# ML estimates for real and hypothetical materials

ML-r2SCAN run on LaCuAl5 (space group P4/mmm) finished: vF,rms = 7.5 ×10⁵ m/s
ML-r2SCAN run on Zr3Fe8Si (space group R3m) finished: vF,rms = 2.6 ×10⁵ m/s
ML-r2SCAN run on AuScSiTi (space group P4mm) finished: vF,rms = 3.3 ×10⁵ m/s
ML-r2SCAN run on Al3SnZr2 (space group R-3m) finished: vF,rms = 4.0 ×10⁵ m/s
ML-r2SCAN run on Ag5Au4Mn2 (space group P2/m) finished: vF,rms = 7.0 ×10⁵ m/s
ML-r2SCAN run on Al5Co2Mo2P4W (space group P-42m) finished: vF,rms = 2.9 ×10⁵ m/s
ML-r2SCAN run on AgAl8Ba2Zn8 (space group P4mm) finished: vF,rms = 7.6 ×10⁵ m/s
ML-r2SCAN run on In4RhSn (space group C2/m) finished: vF,rms = 7.3 ×10⁵ m/s
ML-r2SCAN run on Ga11In5Nb4Rh6 (space group Amm2) finished: vF,rms = 3.4 ×10⁵ m/s
ML-r2SCAN run on CoMg5Zr6 (space group Cmmm) finished: vF,rms = 2.2 ×10⁵ m/s
ML-r2SCAN run on Ag3Ba2Ge (space group Pmm2) finished: vF,rms = 4.5 ×10⁵ m/s
ML-r2SCAN run on Mg3PdPt2Y3 (space group P-62m) finished: vF,rms = 3.5 ×10⁵ m/s
ML-r2SCAN run on ScPtMg3 (space group Pm-3m) finished: vF,rms = 4.4 ×10⁵ m/s
ML-r2SCAN run on B10Ca2Mo (space group Pbam) finished: vF,rms = 3.2 ×10⁵ m/s
ML-r2SCAN run on La5BiTe4 (space group P63/mmc) finished: vF,rms = 4.6 ×10⁵ m/s
ML-r2SCAN run on Al3AsB3Cu6 (space group Pmc21) finished: vF,rms = 7.5 ×10⁵ m/s
ML-r2SCAN run on Cr3SiTa2 (space group P63/mmc) finished: vF,rms = 3.5 ×10⁵ m/s
ML-r2SCAN+rVV10 run on Cr2CuTe6 (space group C2/m) finished: vF,rms = 4.5 ×10⁵ m/s
ML-r2SCAN run on Ir3PdRh (space group Cmcm) finished: vF,rms = 4.0 ×10⁵ m/s
ML-r2SCAN+rVV10 run on Sb16SiSn7Zn8 (space group R3m) finished: vF,rms = 3.5 ×10⁵ m/s
ML-r2SCAN run on FeGe4Pd5Ti2 (space group P-6m2) finished: vF,rms = 2.4 ×10⁵ m/s
ML-r2SCAN run on LaZn2GaAl (space group I-4m2) finished: vF,rms = 7.7 ×10⁵ m/s
ML-r2SCAN run on Ag2BBaSe4 (space group R-3) finished: vF,rms = 2.3 ×10⁵ m/s
ML-r2SCAN run on Y4In2Ni4Ag12Rh (space group I4/mmm) finished: vF,rms = 4.5 ×10⁵ m/s
ML-r2SCAN run on Ba5Sn4 (space group C2/m) finished: vF,rms = 2.5 ×10⁵ m/s
ML-r2SCAN+rVV10 run on Sc2Se (space group Cmcm) finished: vF,rms = 2.7 ×10⁵ m/s
ML-r2SCAN run on Co3CrNi2 (space group R-3m) finished: vF,rms = 2.5 ×10⁵ m/s
ML-r2SCAN run on TaZn6Zr (space group P-62m) finished: vF,rms = 4.2 ×10⁵ m/s
ML-r2SCAN run on ZrScTi3Sn2 (space group R3m) finished: vF,rms = 2.2 ×10⁵ m/s
ML-r2SCAN+rVV10 run on BaBiMgSn (space group P4/nmm) finished: vF,rms = 7.3 ×10⁵ m/s
ML-r2SCAN run on In3Sc4Si (space group P4/mmm) finished: vF,rms = 4.3 ×10⁵ m/s
ML-r2SCAN run on Ag2AuRh6Zn9Zr (space group Cmmm) finished: vF,rms = 5.7 ×10⁵ m/s